Machine-learning estimates, not calculations

α-Ti3AlC2(0001) on a hexagonal NbSi2(10-10) substrate
functional: surrogate r²SCAN+rVV10
interfacial work of separation: 4.2 J/m^2

TaN(10-10) [P-62m] on a monoclinic ScNbO4(010) substrate
functional: surrogate r²SCAN+rVV10
remark: this method failed a lab check: work of separation
interfacial work of separation: 2.7 J/m^2